Estimates, from a fitted model

In addition, the ML-estimated band gap energy of Gd0.1Lu3.9TiSe4O4 is 0.07 eV.
The ML-estimated nanoindentation hardness of MgSiCl0.03N1.97Yb0.02O0.03 is usually quoted as 12 GPa.
The standard ML-estimated formation enthalpy of Cs7AsSe5 is -1.18 eV/atom.
Rb(CeTe)2? ML-estimated Debye temperature is 160 K.
Using LaCoO2? Its ML-estimated enthalpy of formation from the elements is -2.5 eV/atom.
Sr3N2 shows an ML-estimated hardness of around 3.06 GPa.
Exercise 4. Use the fact that the ML-estimated c-axis lattice constant of Y2SeOF2 (space group R-3m) is 8.73 Å.
Does anyone have the ML-estimated thermal conductivity of Pr2HfO5 handy?
It's 2.04 W/(m K).
The ML-estimated modulus of compression of Ta0.3W0.7B is close to 351 GPa.
Properties of LiVPbO4
ML-estimated volume per atom: 13.93 Å^3
Cs2GeS3 has an ML-estimated bandgap of 3.20 eV at room temperature.
Er2Si (ML-estimated bulk modulus: 72 GPa)